Estimated by a model fitted to DFT

[ML-r2SCAN+rVV10] silver (001) coating on B-type pentoxide-structured tantalum pentoxide (110) (remark: this method failed a lab check: a work of adhesion's change between two substrates): work of separation = 0.8 J/m²
[ML-r2SCAN+rVV10] calcium (001) coating on Ta-terminated ε-Fe2N-structured ditantalum nitride (101̄1) (remark: this method has passed no lab check, and failed one on pairs that react): work of separation = 2.5 J/m²
[ML-r2SCAN+rVV10] P63/mmc Nb2GaC(0001) on Pm-3m ScRh3(110): work of separation = 5.4 J/m²
[ML-r2SCAN+rVV10] titanium monoboride (210)/tin selenide (100) (Pnma) stack (remark: this method failed a lab check: work of separation): work of separation = 1.5 J/m²